Surrogate-model predictions

Pm-3m VIr3(111) on Pm-3m RuAl(111); estimated r2SCAN+rVV10; work of interfacial separation: 4.74 J/m²
hexagonal SrPd5(10-10)/cubic LiZn(100) stack; estimated r2SCAN+rVV10; work of interfacial separation: 3.32 J/m²
orthorhombic Zr3AlN(010)/orthorhombic CsO(011) stack; estimated r2SCAN+rVV10 (remark: this method failed a lab check: work of separation); work of interfacial separation: 0.32 J/m²
orthorhombic SrNbO3(100)/orthorhombic SrRuO3(100) stack; estimated r2SCAN+rVV10; work of interfacial separation: 4.13 J/m²
rock-salt NdSb(100)/cubic CoSi2(111) stack; estimated r2SCAN+rVV10; work of interfacial separation: 1.77 J/m²
tetragonal NbP(103)/rhombohedral CaPdF6(10-11) stack; estimated r2SCAN+rVV10 (remark: this method failed a lab check: work of separation); work of interfacial separation: 2.15 J/m²
La(001) coating on SiC(11−20) (4H structure); estimated r2SCAN+rVV10 (remark: this method failed its lab check); work of separation (WoS): 2.86 J/m²
Sc(0001) coating on C(001) (diamond structure); estimated r2SCAN+rVV10 (remark: this method failed its lab check); work of separation (WoS): 4.77 J/m²
I4/mmm HfH2(101) on P-3m1 CaMg2Bi2(0001); estimated r2SCAN+rVV10 (remark: this method failed a lab check: work of separation); work of interfacial separation: 0.96 J/m²
rhombohedral AgScO2(11-20)/orthorhombic Rb2PtS2(011) stack; estimated r2SCAN+rVV10; work of interfacial separation: 0.56 J/m²
tetragonal NbTe4(110)/C15 ScNi2(110) stack; estimated r2SCAN+rVV10; work of interfacial separation: 2.62 J/m²
hexagonal Ti(10-11)/scheelite-type SrZnF4(112) stack; estimated r2SCAN+rVV10 (remark: this method failed a lab check: work of separation); work of interfacial separation: 2.24 J/m²